Machine-learning estimates for known or invented materials (not first-principles results).

## KSrP3O9 [P-6c2]
ML-r2SCAN results
electronic permittivity: 2.30

## TiS2(0001) on an YNiBi(110) substrate
ML-r2SCAN+rVV10 with HSE06 band edges results
valence offset (film less substrate): -0.23 eV

## LaGaO3/CaTiO3 on Ba0.5Sr0.5TiO3(001)
an ML model of a dielectric-dependent hybrid with spin–orbit coupling results
remark: this method failed a lab check
electron barrier from the first layer into the second: -1.72 eV

## ferroelectric orthorhombic HfO2(110)/Y3Ge5(001) junction
ML-r2SCAN+rVV10 results
remark: this method failed a lab check
work of separation: 1.62 J/m²

## a-HfSiO4 with a crystalline Hf3AlN4 overlayer
ML-r2SCAN results
remark: a learned potential made the glass
unrelaxed work of separation: 1.30 J/m²

## Li5SiP3 [C2/c], (11-1) face
ML-RPBE results
adsorption energy of H by RPBE: 0.44 eV

## Ti3Rh5 in contact with Si(110)
ML-r2SCAN with HSE06 band edges results
remark: this method failed a lab check
electron barrier: 0.60 eV

## amorphous Mo58B14Ti28
ML-r2SCAN results
remark: a learned potential made the glass; the modulus is about 15% above a fully relaxed glass's
Young's modulus: 158 GPa